an ML model of a dielectric-dependent hybrid + spin-orbit coupling gives SrHfO3/PbHf0.25Sn0.75O3 on KTaO3(001) (remark: this method failed a lab check) a hole barrier from SrHfO3 into PbHf0.25Sn0.75O3 of -0.94 eV.
ML-DFT-r2SCAN gives ThPdS2 (P3m1, #156) an effective mass of a hole (m*_h) of 1.13 m₀.
an ML model of a dielectric-dependent hybrid + spin-orbit coupling predicts that the β-(AlxGa1−x)2O3 (x = 0.375)/β-AlxIn1−xGaO3 (x = 0.75) heterojunction on a (010) β-Ga2O3 substrate (remark: this method failed a lab check) has a hole barrier from β-Al0.75Ga1.25O3 into β-Al0.75In0.25GaO3 of 0.00 eV.
ML-DFT-r2SCAN predicts that TaGa3Ca3Si2O14 (P321, #150) (remark: without LO-TO splitting) has a highest-frequency Γ mode without LO–TO splitting of 989 cm-1.
ML-DFT-r2SCAN predicts that a (110)-oriented surface of ZnTb2F (P4/mmm, #123) has a surface formation energy of 0.93 J m-2.
ML-DFT-r2SCAN predicts that ScCoF6 (R-3, #148) has an effective mass of a hole (m*_h) of 20.9 m₀.
ML-DFT-r2SCAN predicts that Ag6Sb2As4S13 (Pnna, #52) has a clamped-ion permittivity ε_∞ computed with the r2SCAN functional of 8.1.
ML-DFT-r2SCAN predicts that Ta2Co3Al3 (Pmmm) has an estimated electronic band gap of 0.00 eV.
ML-r²SCAN+rVV10 predicts that Sn2Cd2SbAs3 (P3m1, #156) (remark: without LO-TO splitting) has a highest-frequency Γ mode without LO–TO splitting of 218 cm-1.
ML-r²SCAN+U and HSE06 gives Y2AlVO6 (P21/c) an electronic dielectric constant of 4.11.
ML-DFT-HSE06 gives Ba vacancy in BaCaMnS3 (Cmcm) (remark: further charges may be stable) a transition level ε(0/-) measured from the VBM of 0.50 eV.
ML-DFT-r2SCAN predicts that TaBiBaF6 (P312, #149) (at T = 300 K) has a lattice thermal conductivity κ_l in the absence of isotopic disorder of 1.01 W m⁻¹ K⁻¹.
ML-DFT-r2SCAN gives Zr15Al7V6Si3N10 (I4/mcm) a bulk elastic modulus of 180 GPa.
ML-r²SCAN+rVV10 with HSE06 band edges gives orthorhombic CoGe2(110)/tetragonal ZnSnSb2(100) (remark: this method failed a lab check) a Schottky barrier Φ_n of 0.39 eV.
ML-r²SCAN+U gives Ni2Cs2Si2O7 (C2/m, #12) a shear elastic modulus of 18.7 GPa.
ML-HSE06 + spin-orbit coupling gives GaP0.1875Sb0.8125/In0.5625Al0.4375P on InP(001) (remark: this method failed a lab check) a hole barrier from GaP0.1875Sb0.8125 into In0.5625Al0.4375P of 1.15 eV.
ML-DFT-r2SCAN gives CoSi2/AlGaN2(0001) an interfacial energy of 1.45 J m-2.
ML-DFT-r2SCAN predicts that InNaF4 (P31, #144) (at T = 300 K) has a lattice thermal conductivity κ_l in the absence of isotopic disorder of 1.44 W m⁻¹ K⁻¹.
ML-r²SCAN+rVV10 gives non-crystalline 76Al2O3-24Ga2O3 (mol%) (remark: a learned potential made the glass) an E_form of -2.91 eV/atom.
ML-HSE06 + spin-orbit coupling gives the InAs/Hg0.4375Mg0.5625Se0.8125Te0.1875 heterojunction on a (001) GaSb substrate (remark: this method failed a lab check) a hole barrier from InAs into Hg0.4375Mg0.5625Se0.8125Te0.1875 of 0.62 eV.
ML-DFT-PBEsol predicts that Hf4NbTi (P4/mmm, #123) has a bulk elastic modulus of 116 GPa.
ML-r²SCAN+rVV10 gives a (0001)-oriented surface of HfTeO (R-3, #148) an ionisation energy of 5.42 eV.
ML-r²SCAN with HSE06 band edges predicts that the Ca_i defect in CaLiP (P-62m, #189) (remark: further charges may be stable) has a transition level ε(0/-) measured from the VBM of 1.73 eV.
ML-DFT-r2SCAN predicts that a (20-1)-oriented surface of In2ZnNb2O8 (C2/c, #15) has an ionisation energy of 5.59 eV.
ML-r²SCAN+D4 predicts that the Va_Se (q = 0) defect in OSe (R-3m, #166) (selenium-rich environment) has a defect formation energy of 0.68 eV.
ML-r²SCAN+D3 gives non-crystalline Ge24As17S59 (remark: a learned potential made the glass) an estimated gap without tail states of 2.16 eV.
ML-HSE06 + spin-orbit coupling predicts that the In0.9375Ga0.0625As0.875P0.125/GaSb heterojunction on a (001) GaSb substrate (remark: this method failed a lab check) has an electron barrier from In0.9375Ga0.0625As0.875P0.125 into GaSb of 0.83 eV.
ML-r²SCAN+rVV10 gives the (112) surface of FrAmCoAg6Se3S6 (P4/mmm) a surface formation energy of 0.51 J m-2.
ML-r²SCAN+U gives CeSb2O4F (Pbca) an E_form of -2.47 eV/atom.
ML-DFT-HSE06 predicts that a (010)-oriented surface of RhPSe (Pbca, #61) (from the bulk band edges) has an ionisation energy of 5.93 eV.
ML-DFT-r2SCAN gives Zn7WGe8As12P4 (P1, #1) a bulk elastic modulus of 73 GPa.
ML-r²SCAN with hybrid band edges predicts that Si0.7Sc0.3O1.35N0.34 in contact with 1L WS2 (remark: a learned potential made the glass; this method failed a lab check) has a conduction band offset (barrier for electrons) of 2.10 eV.